Estimated by a model fitted to DFT

We ran surrogate HSE06 on In at a Ge site paired with a vacant Si site in SiGe, ordered as zinc blende (the real alloy is random) and found that its complex binding energy for total charge -1 is 1.06 eV.

When Pt at a substitutional site adjacent to an interstitial vanadium atom in diamond cubic silicon (Fd-3m) is calculated with surrogate HSE06, the association energy for neutral defects (isolated defects minus complex) is 1.6 eV.

When zinc replacing a gallium atom next to an extra, interstitial oxygen atom in β-Ga2O3 (C2/m) is calculated with ML-estimated HSE06, the binding energy (positive if they attract) (between neutral defects) is 1.29 eV.

When a nearest-neighbor pair of Zr replacing a C atom and substitutional Ag on the C sublattice in 4H-SiC (P63mc) is calculated with ML-HSE06, the binding energy at E_F = mid-gap is 1.4 eV.